None of the values below was calculated or measured; each is a machine-learned estimate of what the named method would yield. Some random noise has been added.

Estimated DFT (r2SCAN) interface segregation energy for a single antimony atom replacing Si at the boundary between silicon(110) and a film of hafnium nitride (remark: an idealized interface): -1.8 eV.
Estimated DFT (r2SCAN) | an extra sodium atom between lattice sites located at the silicon(111)/diplatinum silicide boundary (remark: an idealized interface) | interfacial segregation energy | about -1.1 eV
Q: What is the estimated DFT (r2SCAN) segregation energy (energy change on moving the dopant from inside the semiconductor to its most stable interface site) for a substitutional magnesium atom at the junction of IrGe and silicon(111) (remark: an idealized interface)? A: -2.49 eV.
In the estimated DFT (r2SCAN) description of carbon on a host lattice site at an interface site in the zinc/germanium(001) stack (remark: an idealized interface), the segregation energy (minimum dopant energy over interface sites minus its energy within the semiconductor) is -0.2 eV.
Estimated DFT (r2SCAN) predicts the dopant segregation energy (positive if the dopant prefers the semiconductor interior to every interface site) for a substitutional nitrogen atom at the interface that silicon(110) forms with zirconium disilicide (remark: an idealized interface) to be -1.8 eV.
If you need the segregation energy (negative when the best interface site is more stable than a site inside the semiconductor) for the Pd2Ge/SiGe(001) heterointerface hosting an interstitial scandium atom (remark: an idealized interface), estimated DFT (r2SCAN) gives about -2.6 eV.
Density functional theory with estimated DFT (r2SCAN) puts the dopant segregation energy for one gold atom in an interstitial position at the boundary between germanium(001) and a film of NiGa (remark: an idealized interface) at -2.3 eV.
[estimated DFT (r2SCAN)] The dopant segregation energy (positive if the dopant prefers the semiconductor interior to every interface site) for lithium at an interstitial site at the interface of silicon(110) with an overlayer of gallium (remark: an idealized interface) is about -0.2 eV.
With estimated DFT (r2SCAN), the bulk-to-interface segregation energy for the Cr_i defect at the junction of platinum dialuminide and silicon(110) (remark: an idealized interface) is -2.0 eV.
